Surrogate-model predictions

Task: estimate the ML-predicted r2SCAN+rVV10 result for CuZn(110) in contact with Hf-terminated strontium hafnate (010) (orthorhombic perovskite type) (remark: this method failed a lab check: a work of adhesion's change between two substrates).
Answer: ideal work of separation (W_sep) 1.13 J/m2